Estimates, from a fitted model

For each compound: ML-estimated fundamental gap [eV]; ML-estimated thermal conductivity λ [W/(m K)]; ML-estimated enthalpy of formation [eV/atom]; ML-estimated Debye temperature [K]; ML-estimated high-frequency permittivity
H$_2$Si$_{5.4}$Ge$_{0.6}$O$_{13}$ | 7.21 3.20 -2.7 580 2.42
RbCd0.9Ba0.1CO3F | 5.09 1.45 -2.0 300 2.50
RbIn(SnO$_3$)$_2$ | 3.35 4.97 -2.0 410 3.48
rubidium lead iodide (Rb$_2$PbI$_6$) | 1.70 0.348 -1.0 98 4.72
GaSi12O5 | 1.65 9.0 -0.9 500 7.9
Er0.43Gd0.57H3 | 2.45 4.07 -0.62 400 7.1
Ba3Cs4SnI12 | 3.12 0.316 -1.7 110 3.63
RbAg$_5$(AsS$_4$)$_2$ | 1.99 0.281 -0.30 190 5.9
barium lutetium oxide (BaLu$_2$O$_4$) | 4.98 2.51 -3.6 360 3.94
Cd$_3$Te$_2$Cl$_2$ | 2.57 0.64 -0.8 150 5.4
Fe(PCO)$_2$ | 2.24 6.8 -0.54 340 5.00
potassium lanthanum scandium telluride (K$_3$La$_2$ScTe$_6$) | 2.05 1.30 -1.6 180 6.1
Mo0.6W0.4SSe | 1.73 29.9 -0.8 270 12.5
Fe$_{0.01}$Zn$_{1.99}$SWO$_7$ | 4.39 1.78 -1.8 300 3.19
Li$_4$Sn$_3$Sb$_4$S$_{13}$ | 1.70 0.94 -0.68 240 7.6
CaInAsS (R3m) | 1.68 3.51 -1.2 260 7.0
KTbSe$_{2.52}$S$_{1.48}$ | 1.92 1.36 -1.4 230 6.3
KGeAs | 0.88 2.20 -0.41 260 8.9
Cs2Zn3Te4 | 2.71 0.76 -0.9 150 5.7
RbV$_{2.7}$P$_{0.3}$O$_8$ | 2.15 1.66 -2.4 350 4.03
cesium terbium copper selenide (CsTb$_2$CuSe$_4$) | 1.57 1.04 -1.7 210 6.1
ZrFe$_{0.17}$Se$_{1.5}$S$_{0.5}$ | 0.57 2.23 -1.5 240 11.5
In$_2$Te$_3$H$_6$S$_{12}$ | 2.37 1.13 -0.21 190 5.8
SiTl4S4 | 2.14 0.433 -0.56 120 7.4